Predictions of a model fitted to DFT

When Al3Sc(111) on top of Ru-ended RuSi(111) is calculated with ML-r²SCAN+rVV10 (remark: this method failed a lab check), the ideal work of separation is 2.93 J/m^2. We ran ML-HSE on the (110) face of In2Si2O7 (indium pyrosilicate) [C2/m] (from the bulk band edges) and found that its ionization potential (IP) is 8.63 eV.